Estimates for ideal, clean interfaces

When P63/mmc Cd(10-11) on R-3m KSmS2(10-14) is calculated with ML-r2SCAN+rVV10 (remark: this method failed a lab check: work of separation), the work of separation is 0.65 J m⁻². We ran ML-r2SCAN+rVV10 on the TlCl(110)/LaCrO3(100) interface and found that its work of separation is 0.79 J m⁻². We ran ML-r2SCAN+rVV10 on the HoRh(100)/TaC(100) interface and found that its work of separation is 3.2 J m⁻². We ran ML-r2SCAN+rVV10 on Ni(001) on Si-ended Mo3Si(110) (A15 structure) (remark: this method has passed no lab check, and failed one on pairs that react) and found that its work of separation is 4.26 J m⁻². When the Cu3TaSe4(100)/LiCoO2(10-14) interface is calculated with ML-r2SCAN+rVV10, the work of separation is 0.83 J m⁻². We ran ML-r2SCAN+rVV10 on the Ba3W2O9(01-12)/BaSnO3(110) interface and found that its work of separation is 1.15 J m⁻². When the Re(10-11)/LuRh2(100) interface is calculated with ML-r2SCAN+rVV10, the work of separation is 4.47 J m⁻². When the Yb(111)/CoGe(100) interface is calculated with ML-r2SCAN+rVV10, the work of separation is 2.54 J m⁻². We ran ML-r2SCAN+rVV10 on the Ra(110)/LiBr(100) interface (remark: this method failed a lab check: work of separation) and found that its work of separation is 0.34 J m⁻². We ran ML-r2SCAN+rVV10 on the Hf5Ge3(10-10)/Sr2ZnN2(001) interface (remark: this method failed a lab check: work of separation) and found that its work of separation is 1.77 J m⁻². We ran ML-r2SCAN+rVV10 on the MgAg(110)/LiPd(10-11) interface and found that its work of separation is 2.11 J m⁻². When the Pt3Ge2(001)/V(110) interface is calculated with ML-r2SCAN+rVV10, the work of separation is 4.15 J m⁻². We ran ML-r2SCAN+rVV10 on the PtCoO2(0001)/KSnAs(10-10) interface (remark: this method failed a lab check: work of separation) and found that its work of separation is 2.71 J m⁻². We ran ML-r2SCAN+rVV10 on the Ga2Se3(010)/CdTe(110) interface and found that its work of separation is 0.4 J m⁻². When the Ta(100)/MgCu2(100) interface is calculated with ML-r2SCAN+rVV10, the work of separation is 3.48 J m⁻². We ran ML-r2SCAN+rVV10 on the Ta2Si(101)–Zr(0001) interface (remark: this method has passed no lab check, and failed one on pairs that react) and found that its work of separation is 4.09 J m⁻². We ran ML-r2SCAN+rVV10 on the YGe(111)/CdGeAs2(100) interface (remark: this method failed a lab check: work of separation) and found that its work of separation is 1.35 J m⁻². When the hexagonal CdSe(0001)A/MgB4(100) interface is calculated with ML-r2SCAN+rVV10, the work of separation is 0.73 J m⁻². When the CdF2(111)–Ni(001) interface is calculated with ML-r2SCAN+rVV10 (remark: this method failed a lab check: a work of adhesion's change between two substrates), the work of separation is 1.05 J m⁻². When the Mg2Ge(110)/Ag2MoO4(110) interface is calculated with ML-r2SCAN+rVV10, the work of separation is 1.99 J m⁻². We ran ML-r2SCAN+rVV10 on the NdSF(001)/ZrSe3(001) interface and found that its work of separation is 0.33 J m⁻². When TiAl(101) on CaTiO3(001) (orthorhombic perovskite structure) is calculated with ML-r2SCAN+rVV10 (remark: this method failed a lab check: a work of adhesion's change between two substrates), the work of separation is 1.87 J m⁻². When the Ca4Sb2O(001)/Cs2SnCl6(100) interface is calculated with ML-r2SCAN+rVV10, the work of separation is 0.19 J m⁻². We ran ML-r2SCAN+rVV10 on the P(010)/Sc2Si2O7(010) interface and found that its work of separation is 0.45 J m⁻².